Estimated by a model fitted to DFT

{"compound": "cubic CoSi2(111)/orthorhombic Sc2Se3(001) interface", "method": "ML-predicted r²SCAN+rVV10", "remark": "this method failed a lab check: work of separation", "work of separation [J/m²]": 0.85}
{"compound": "cubic HoTl(110)/hexagonal YSi2(10-11) interface", "method": "ML-predicted r²SCAN+rVV10", "work of separation [J/m²]": 1.8}
{"compound": "cubic GaN(110)/tetragonal AlGaAs2(100) [zincblende (110)] interface", "method": "ML-predicted r²SCAN+rVV10", "work of separation [J/m²]": 1.69}
{"compound": "hexagonal NiSb(0001)/tetragonal Ga2AsP(100) [zincblende (110)] interface", "method": "ML-predicted r²SCAN+rVV10", "remark": "this method failed a lab check: work of separation", "work of separation [J/m²]": 2.02}
{"compound": "P4/mmm SrNb4O6(001) on Pnnm In4Se3(010)", "method": "ML-predicted r²SCAN+rVV10", "remark": "this method failed a lab check: work of separation", "work of separation [J/m²]": 0.6}
{"compound": "hexagonal C(0001)/hexagonal CdSe(10-10) interface", "method": "ML-predicted r²SCAN+rVV10", "remark": "this method failed a lab check: work of separation", "work of separation [J/m²]": 0.24}
{"compound": "cubic CoGa(110)/tetragonal BaTe2(112) interface", "method": "ML-predicted r²SCAN+rVV10", "remark": "this method failed a lab check: work of separation", "work of separation [J/m²]": 1.13}
{"compound": "Pmc21 AlGaN2(010) [wurtzite (10-10)] on Pcca BiGaO3(001)", "method": "ML-predicted r²SCAN+rVV10", "work of separation [J/m²]": 1.37}
{"compound": "hexagonal Tb(10-10)/cubic TmMg(110) interface", "method": "ML-predicted r²SCAN+rVV10", "work of separation [J/m²]": 1.97}
{"compound": "body-centered cubic Nb(110)/chalcopyrite-type ZnSnSb2(101) interface", "method": "ML-predicted r²SCAN+rVV10", "remark": "this method failed a lab check: work of separation", "work of separation [J/m²]": 2.34}
{"compound": "rhombohedral Cs2O(0001)/rhombohedral NaBiO3(0001) interface", "method": "ML-predicted r²SCAN+rVV10", "work of separation [J/m²]": 0.76}
{"compound": "P-6m2 MoP(0001) on I4/mmm SrGa4(101)", "method": "ML-predicted r²SCAN+rVV10", "work of separation [J/m²]": 3.6}